Machine-learning estimates, not calculations

ML-r²SCAN+rVV10 gives a Pt3Sn(111)/TaN(110) (rock salt type) stack (remark: this method has passed no lab check, and failed one on pairs that react) an interfacial cleavage energy of 3.58 J/m².